Compound & Symmetry & Case & Theory & VBM depth below vacuum [eV] \\
\hline
NiAs₂O₆ & Pmna & (210) surface plane, from the bulk band edges & ML-HSE & 9.25 \\
InCd₂AgSe₄ & I-42m & (001) surface plane, from the bulk band edges & ML-HSE & 5.80 \\
LaF3 & Pnma & (101) surface, from the bulk band edges & ML-HSE & 10.10 \\
K2CuTa4O12 & Cc & (010) surface, from the bulk band edges & ML-HSE & 7.65 \\
CeTiO₄ & Cm & (010) surface plane, from the bulk band edges & ML-r²SCAN & 6.74 \\
MgAg₂GeSe₄ & I-42m & (001) surface plane, from the bulk band edges & ML-r2SCAN+rVV10 & 5.15 \\
FeYF₅ & C2/c & (10-2) surface plane, from the bulk band edges & ML-HSE & 6.14 \\
CaNiTi₂O₆ & R-3 & (0001) surface plane, from the bulk band edges & ML-HSE & 5.58 \\
Mg₂CaSe₃ & Immm & (103) surface plane, from the bulk band edges & ML-HSE & 5.24 \\
AgF & P63/mmc & (10-10) surface, from the bulk band edges & ML-HSE & 7.21 \\
Ni₇Li₃Cs₃F₂₀ & P2₁ & (10-2) surface plane, from the bulk band edges & ML-r²SCAN & 6.08 \\
C₁₃H₈Br₂INO & P-1 & (112) surface plane, from the bulk band edges & ML-r²SCAN & 5.81 \\
C₁₁H₁₅NO₂ & P2₁ & (102) surface plane, from the bulk band edges & ML-HSE & 6.05 \\
UZn₂O₅ & C2/m & (001) surface plane, from the bulk band edges & ML-HSE & 8.01 \\
Ca₈SrSb₆ & R-3 & (11-20) surface plane, from the bulk band edges & ML-HSE & 3.50 \\
BaGeP₂O₈ & C2/m & (20-1) surface plane, from the bulk band edges & ML-r²SCAN & 8.32 \\